Surrogate-model predictions

We ran ML-r2SCAN+rVV10 on P63/mcm Sc5Ge3(10-10) on F-43m ErAuSn(110) (remark: this method failed a lab check: work of separation) and found that its work of separation is 2.5 J/m².
We ran ML-r2SCAN+rVV10 on the diplatinum silicide (100) [I4/mmm]/ruthenium(10$\bar{1}$0) [P6$_3$/mmc] interface and found that its work of separation is 4.2 J/m².
We ran ML-r2SCAN+rVV10 on the dihafnium silicide (211) [I4/mcm]/platinum silicide (100) [Pnma] interface and found that its work of separation is 3.6 J/m².
We ran ML-r2SCAN+rVV10 on the calcium(111) [Fm$\bar{3}$m]/yttrium monoselenide (100) [Fm$\bar{3}$m] interface and found that its work of separation is 0.8 J/m².
We ran ML-r2SCAN+rVV10 on the rubidium auride (110) [Pm$\bar{3}$m]/Ba$_3$Nb$_2$O$_8$(01$\bar{1}$2) [R$\bar{3}$m] interface and found that its work of separation is 0.7 J/m².
We ran ML-r2SCAN+rVV10 on the sodium telluride (111) [Fm$\bar{3}$m]/barium iodide (001) [Pnma] interface and found that its work of separation is 0.4 J/m².
When the PtTe(0001) [R$\bar{3}$m]/titanium aluminum carbide 312 (0001) [P6$_3$/mmc] interface is calculated with ML-r2SCAN+rVV10, the work of separation is 2.7 J/m².
When the iron platinum (100) [P4/mmm]/CaMg$_2$As$_2$(0001) [P$\bar{3}$m1] interface is calculated with ML-r2SCAN+rVV10 (remark: this method failed a lab check: work of separation), the work of separation is 2.3 J/m².
We ran ML-r2SCAN+rVV10 on the scandium monosulfide (100) [Fm$\bar{3}$m]/titanium carbide (100) [Fm$\bar{3}$m] interface and found that its work of separation is 1.3 J/m².
We ran ML-r2SCAN+rVV10 on the trimolybdenum silicide (100) [Pm$\bar{3}$n]/pentatantalum trisilicide (211) [I4/mcm] interface and found that its work of separation is 4.6 J/m².
We ran ML-r2SCAN+rVV10 on the TbMg(100) [Pm$\bar{3}$m]/GeAsSe(001) [Pnna] interface (remark: this method failed a lab check: work of separation) and found that its work of separation is 2.7 J/m².
We ran ML-r2SCAN+rVV10 on the HoMg(110) [Pm$\bar{3}$m]/calcium tungstate (001) [I4$_1$/a] interface (remark: this method failed a lab check: work of separation) and found that its work of separation is 1.4 J/m².
When the Cu$_2$SnTe$_3$(010) [Imm2]/magnesium hydride (110) [P4$_2$/mnm] interface is calculated with ML-r2SCAN+rVV10 (remark: this method failed a lab check: work of separation), the work of separation is 0.4 J/m².
When the PrMg(100) [Pm$\bar{3}$m]/NbGa$_3$(101) [I4/mmm] interface is calculated with ML-r2SCAN+rVV10, the work of separation is 2.9 J/m².
We ran ML-r2SCAN+rVV10 on the potassium telluride (111) [Fm$\bar{3}$m]/dicalcium germanide (100) [Pnma] interface and found that its work of separation is 0.5 J/m².
We ran ML-r2SCAN+rVV10 on the HoTl(111) [Pm$\bar{3}$m]/carbon(111) [Fd$\bar{3}$m] interface (remark: this method failed a lab check: work of separation) and found that its work of separation is 3.4 J/m².
We ran ML-r2SCAN+rVV10 on the Mo$_3$Te$_4$(10$\bar{1}$1) [R$\bar{3}$]/HoRh(110) [Pm$\bar{3}$m] interface and found that its work of separation is 1.9 J/m².
We ran ML-r2SCAN+rVV10 on the zirconium(10$\bar{1}$0) [P6$_3$/mmc]/cobalt monosilicide (110) [P2$_1$3] interface and found that its work of separation is 3.9 J/m².
We ran ML-r2SCAN+rVV10 on the tantalum diboride (0001) [P6/mmm]/Y$_5$Si$_3$(0001) [P6$_3$/mcm] interface and found that its work of separation is 3.7 J/m².
When the ditantalum silicide (211) [I4/mcm]/boron carbide (010) [Cm] interface is calculated with ML-r2SCAN+rVV10 (remark: this method failed a lab check: work of separation), the work of separation is 4.8 J/m².
We ran ML-r2SCAN+rVV10 on the tungsten(111) [Pm$\bar{3}$n]/vanadium(110) [Im$\bar{3}$m] interface and found that its work of separation is 5.8 J/m².
We ran ML-r2SCAN+rVV10 on P4/mmm TaRu(101) on Pnma CaSc2O4(001) (remark: this method failed a lab check: work of separation) and found that its work of separation is 2.3 J/m².
We ran ML-r2SCAN+rVV10 on the dihafnium silicide (001) [I4/mcm]/YPt$_3$(100) [Pm$\bar{3}$m] interface and found that its work of separation is 6.1 J/m².
We ran ML-r2SCAN+rVV10 on I4/mmm NbGa3(001) on P63/mmc Nd(0001) and found that its work of separation is 2.7 J/m².